Estimated by a model fitted to DFT

- m-HfO2, Be interstitial and the Fe_Hf substitutional defect on neighbouring sites: ML-HSE06 (remark: shallow levels aren't counted) transition level below conduction band (+3/+2) 5.66 eV
- Hf0.5Zr0.5O2 in hafnia's polar orthorhombic form, with Hf and Zr in alternate (001) planes, diffusing Cu interstitials, q = -1: ML-estimated r2SCAN activation energy for migration 1.24 eV
- zinc-blende CdTe, nearest-neighbor pair of interstitial F and a Sr_Cd substitution: ML-estimated HSE06 reaction energy gain for Sr_Cd(0) + F_i(-1) → Sr_Cd–F_i(-1) 0.3 eV
- hexagonal La2O3 (space group P-3m1), extra Cu atom between lattice sites next to the B-on-La substitution: ML-estimated HSE06 (remark: shallow levels aren't counted) transition level for +2/+1 relative to the VBM 2.09 eV